At the ML model of a dielectric-dependent hybrid + SOC level, K0.5Ag0.5Ta0.5Nb0.5O3/BaSn0.5Ge0.5O3 on SrTiO3(001) (remark: this method failed a lab check) shows a VBO (K0.5Ag0.5Ta0.5Nb0.5O3 relative to BaSn0.5Ge0.5O3) of 0.42 eV.

According to an ML model of a dielectric-dependent hybrid + SOC, the sodium tantalate/lead hafnate interface, strained to SrZrO3 (001) (remark: this method failed a lab check) has a VBO (NaTaO3 relative to PbHfO3) of -0.68 eV.

At the ML model of a dielectric-dependent hybrid + SOC level, the β-Al0.25In0.5Ga1.25O3/β-In0.25Al0.75GaO3 interface, strained to β-In0.5Ga1.5O3 (−201) (remark: this method failed a lab check) shows a VBO (β-Al0.25In0.5Ga1.25O3 relative to β-Al0.75In0.25GaO3) of 0.21 eV.

According to an ML model of a dielectric-dependent hybrid + SOC, the Ca0.5Pb0.5Zr0.5Hf0.5O3/LaSc0.5Al0.5O3 interface, strained to Ca0.5Pb0.5Zr0.5Hf0.5O3 (001) (remark: this method failed a lab check) has a VBO (Ca0.5Pb0.5Zr0.5Hf0.5O3 relative to LaAl0.5Sc0.5O3) of 1.00 eV.

At the ML model of a dielectric-dependent hybrid + SOC level, the β-In0.5Al1.5O3/β-Ga2O3 interface, strained to β-Al0.25Ga1.75O3 (010) (remark: this method failed a lab check) shows a VBO (β-Al1.5In0.5O3 relative to β-Ga2O3) of -0.22 eV.

According to an ML model of a dielectric-dependent hybrid + SOC, the β-In0.25Al0.75GaO3/β-Al1.25In0.25Ga0.5O3 interface, strained to β-In0.25Ga1.75O3 (010) (remark: this method failed a lab check) has a VBO (β-Al0.75In0.25GaO3 relative to β-Al1.25In0.25Ga0.5O3) of 0.15 eV.

At the ML model of a dielectric-dependent hybrid + SOC level, LaGaO3/La0.5Bi0.5Al0.25Sc0.75O3 on SrTiO3(001) (remark: this method failed a lab check) shows a VBO (LaGaO3 relative to La0.5Bi0.5Al0.25Sc0.75O3) of -0.94 eV.

At the ML model of a dielectric-dependent hybrid + SOC level, the β-In0.5Al1.5O3/β-Al1.25In0.25Ga0.5O3 interface, strained to β-Al0.5In0.5GaO3 (−201) (remark: this method failed a lab check) shows a VBO (β-Al1.5In0.5O3 relative to β-Al1.25In0.25Ga0.5O3) of 0.02 eV.

At the ML model of a dielectric-dependent hybrid + SOC level, the strontium zirconate/lead titanate interface, strained to Ba0.5Pb0.5Hf0.5Ti0.5O3 (001) (remark: this method failed a lab check) shows a VBO (SrZrO3 relative to PbTiO3) of -1.55 eV.

At the ML model of a dielectric-dependent hybrid + SOC level, the KSb0.25Nb0.75O3/lanthanum gallate interface, strained to LaAl0.25Sc0.75O3 (001) (remark: this method failed a lab check) shows a VBO (KNb0.75Sb0.25O3 relative to LaGaO3) of -0.08 eV.

According to an ML model of a dielectric-dependent hybrid + SOC, the sodium tantalate/barium titanate interface, strained to SrHfO3 (001) (remark: this method failed a lab check) has a VBO (NaTaO3 relative to BaTiO3) of -0.27 eV.

At the ML model of a dielectric-dependent hybrid + SOC level, the SrTi0.5Sn0.5O3/calcium stannate interface, strained to Sr0.5Pb0.5TiO3 (001) (remark: this method failed a lab check) shows a VBO (SrSn0.5Ti0.5O3 relative to CaSnO3) of 0.43 eV.

According to an ML model of a dielectric-dependent hybrid + SOC, the β-Al1.25In0.5Ga0.25O3/β-In0.25Al0.75GaO3 interface, strained to β-AlIn0.25Ga0.75O3 (−201) (remark: this method failed a lab check) has a VBO (β-Al1.25In0.5Ga0.25O3 relative to β-Al0.75In0.25GaO3) of 0.06 eV.

At the ML model of a dielectric-dependent hybrid + SOC level, LaGaO3/KSbO3 on LaAlO3(001) (remark: this method failed a lab check) shows a VBO (LaGaO3 relative to KSbO3) of 0.53 eV.

At the ML model of a dielectric-dependent hybrid + SOC level, the potassium tantalate/Sr0.5Ca0.5Sn0.25Ti0.75O3 interface, strained to KNbO3 (001) (remark: this method failed a lab check) shows a VBO (KTaO3 relative to Sr0.5Ca0.5Sn0.25Ti0.75O3) of -0.09 eV.

At the ML model of a dielectric-dependent hybrid + SOC level, the lanthanum lutetium oxide/KNb0.75Ta0.25O3 interface, strained to KSbO3 (001) (remark: this method failed a lab check) shows a VBO (LaLuO3 relative to KTa0.25Nb0.75O3) of 0.43 eV.

According to an ML model of a dielectric-dependent hybrid + SOC, NaTaO3/Ba0.5Ca0.5TiO3 on Ba0.5Pb0.5TiO3(001) (remark: this method failed a lab check) has a VBO (NaTaO3 relative to Ba0.5Ca0.5TiO3) of -0.37 eV.

According to an ML model of a dielectric-dependent hybrid + SOC, the Y0.5La0.5ScO3/potassium tantalate interface, strained to La0.5Y0.5Ga0.25Sc0.75O3 (001) (remark: this method failed a lab check) has a VBO (La0.5Y0.5ScO3 relative to KTaO3) of 0.08 eV.

At the ML model of a dielectric-dependent hybrid + SOC level, the β-Ga1.5Al0.5O3/β-Al1.25In0.5Ga0.25O3 interface, strained to β-Ga2O3 (001) (remark: this method failed a lab check) shows a VBO (β-Al0.5Ga1.5O3 relative to β-Al1.25In0.5Ga0.25O3) of 0.12 eV.

According to an ML model of a dielectric-dependent hybrid + SOC, the β-In0.25Al0.75GaO3/β-Ga1.5Al0.5O3 interface, strained to β-AlGaO3 (001) (remark: this method failed a lab check) has a VBO (β-Al0.75In0.25GaO3 relative to β-Al0.5Ga1.5O3) of 0.01 eV.

According to an ML model of a dielectric-dependent hybrid + SOC, the β-Ga1.75In0.25O3/β-Al0.25In0.5Ga1.25O3 interface, strained to β-Ga2O3 (001) (remark: this method failed a lab check) has a VBO (β-In0.25Ga1.75O3 relative to β-Al0.25In0.5Ga1.25O3) of -0.18 eV.

At the ML model of a dielectric-dependent hybrid + SOC level, the barium stannate/lanthanum scandate interface, strained to YScO3 (001) (remark: this method failed a lab check) shows a VBO (BaSnO3 relative to LaScO3) of -0.78 eV.

At the ML model of a dielectric-dependent hybrid + SOC level, La0.5Y0.5ScO3/Ba0.5Ca0.5ZrO3 on Sr0.5Ca0.5Zr0.75Ti0.25O3(001) (remark: this method failed a lab check) shows a VBO (La0.5Y0.5ScO3 relative to Ba0.5Ca0.5ZrO3) of 0.54 eV.

At the ML model of a dielectric-dependent hybrid + SOC level, the β-In0.5Al0.5GaO3/β-Ga1.75Al0.25O3 interface, strained to β-AlGaO3 (−201) (remark: this method failed a lab check) shows a VBO (β-Al0.5In0.5GaO3 relative to β-Al0.25Ga1.75O3) of 0.50 eV.